Within ML-r²SCAN, Mg3WO6 (P-1) (remark: without LO-TO splitting) is found to have an ω$_{max}$(Γ) of 868 1/cm.
monoclinic Ba$_{2}$LuInTe$_{3}$Se$_{2}$ (C2/m, monoclinic) was studied in ML-r²SCAN+rVV10, where its average electron effective mass equals 0.43 m₀.
Within ML-r²SCAN+rVV10, a copper(111)/scandium nitride (001) (rock salt structure) stack (remark: this method failed a lab check) is found to have an interfacial work of separation of 1.56 J/m^2.
trigonal hafnium tungstate (HfW$_{2}$O$_{8}$) (P-3m1, trigonal) was studied in ML-optB86b-vdW, where its estimated E$_{gap}$ equals 3.84 eV.
Within ML-r²SCAN with HSE06 band edges, HfGa3 on 4H-SiC(0001) (remark: this method failed a lab check) is found to have a Schottky barrier Φ$_{n}$ of 1.19 eV.
Within ML-r²SCAN+rVV10, the (010) facet of monoclinic yttrium tantalate (YTaO$_{4}$) (P2$_{1}$/c, monoclinic) is found to have an ionization potential (IP) of 7.21 eV.
Within ML-r²SCAN, orthorhombic LiTa$_{3}$Co$_{3}$As$_{3}$Ir$_{3}$ (Pnma, orthorhombic) is found to have a free-carrier plasma frequency of 1.82 eV.
tetragonal Ga$_{5}$SbTe$_{2}$ (I-42m, tetragonal) was studied in ML-r²SCAN and r²SCAN+rVV10, where its electronic dielectric constant equals 15.3.
Within ML-r²SCAN+rVV10, a silver(111)/B-terminated dimolybdenum boride (001) (CuAl2 structure) stack (remark: this method failed a lab check) is found to have an interfacial work of separation of 2.44 J/m^2.
Within ML-r²SCAN+rVV10, amorphous Sb22Pb13Ga4Te61 (remark: a learned potential made the glass) is found to have a Young's modulus of 21.6 GPa.
the ruthenium(10-10)/1L-PtSe$_{2}$ junction was studied in ML-r²SCAN+rVV10 with HSE06 band edges (remark: this method failed a lab check), where its Schottky barrier Φ$_{n}$ equals 1.32 eV.
Within ML-r²SCAN, hexagonal PdHf$_{4}$C$_{3}$ (P6$_{3}$/mmc, hexagonal) is found to have a shear modulus of 98 GPa.
Within ML-HSE, amorphous Sb31Ga14S42Se13 (remark: a learned potential made the glass) is found to have an estimated band gap excluding tail states of 2.02 eV.
monoclinic TlIrS$_{2}$ (P2$_{1}$/m, monoclinic) was studied in ML-r²SCAN, where its high-frequency dielectric constant ε$_{∞}$ (r2SCAN) equals 12.3.
Within ML-r²SCAN+rVV10, amorphous Ga76In15Si9 oxide (remark: a learned potential made the glass) is found to have an energy of formation of -2.06 eV/atom.
the interface between a-Ti$_{0.9}$Nb$_{0.1}$O$_{2.05}$ and gallium nitride was studied in ML-r²SCAN with hybrid band edges (remark: a learned potential made the glass; this method failed a lab check), where its electron tunneling barrier equals 0.62 eV.
the SnTa–a-HfO$_{2}$ interface, interfacial oxygen 7 nm⁻² was studied in ML-r²SCAN (remark: a learned potential made the glass; this method failed a lab check), where its effective workfunction Φ$_{eff}$ equals 4.44 eV.
amorphous Y$_{0.4}$Al$_{0.33}$Nb$_{0.24}$Si$_{0.03}$O$_{1.76}$ was studied in ML-r²SCAN+rVV10 (remark: a learned potential made the glass), where its mass density equals 4.54 g/cc.
Within ML-HSE06 with spin–orbit coupling, the indium arsenide–In$_{0.75}$Ga$_{0.25}$As$_{0.5625}$Sb$_{0.4375}$ heterointerface grown on InAs(001) (remark: this method failed a lab check) is found to have a conduction band offset ΔE$_{c}$ (positive if lower in InAs) of 0.26 eV.
Rb3NbSe4 (I-43m) was studied in ML-r²SCAN, where its high-frequency dielectric constant ε$_{∞}$ (r2SCAN) equals 4.02.
Sc3AsO7 (C2221) was studied in ML-r²SCAN (remark: without LO-TO splitting), where its ω$_{max}$(Γ) equals 850 1/cm.
orthorhombic Ti$_{3}$Te$_{7}$ (Pmmn, orthorhombic) was studied in ML-r²SCAN, where its estimated E$_{gap}$ equals 0.00 eV.
Within ML-r²SCAN, amorphous Fe64B13C17Cr6 (remark: a learned potential made the glass) is found to have an energy of formation of 0.17 eV/atom.
The neutral V$_\text{O}$ defect in rhombohedral Hg$_{3}$Ta$_{4}$O$_{12}$ (R3m, rhombohedral) (in the oxygen-rich limit) was studied in ML-r²SCAN+U, where its energy of formation equals 1.98 eV.
Within ML-r²SCAN, AcInSbIrO8 (P21) (remark: without LO-TO splitting) is found to have an ω$_{max}$(Γ) of 717 1/cm.
amorphous Si$_{0.41}$Y$_{0.29}$Sc$_{0.22}$Ti$_{0.08}$O$_{1.75}$ was studied in ML-r²SCAN (remark: a learned potential made the glass), where its ΔE$_{f}$ equals -3.37 eV/atom.
The (001) surface of Au6B (I-4m2) was studied in ML-RPBE, where its workfunction equals 4.84 eV.
Within ML-r²SCAN, the (010) facet of orthorhombic Ca$_{3}$Y$_{2}$Sb$_{4}$ (Pna2$_{1}$, orthorhombic) is found to have a γ$_{surf}$ of 0.73 J/m^2.
the SiGe (Ge content 21.875%)–SiGe (Ge content 65.625%) heterointerface grown on Si$_{0.75}$Ge$_{0.25}$(001) was studied in ML-HSE06 with spin–orbit coupling (remark: this method failed a lab check), where its valence band offset ΔE$_{v}$ (positive if lower in Si$_{0.34375}$Ge$_{0.65625}$) equals -0.45 eV.
tetragonal BaGe$_{2}$P$_{2}$ (P4$_{2}$mc, tetragonal) was studied in ML-r²SCAN, where its shear modulus equals 34.6 GPa.
Within ML-r²SCAN+rVV10, a CuAu(101)/tungsten disilicide (110) (molybdenum disilicide structure) stack (remark: this method failed a lab check) is found to have an interfacial work of separation of 2.81 J/m^2.
Hf2Ga3 on Si(111), with segregated B was studied in ML-r²SCAN, where its interfacial energy per unit area (γ$_{int}$) equals 0.82 J/m^2.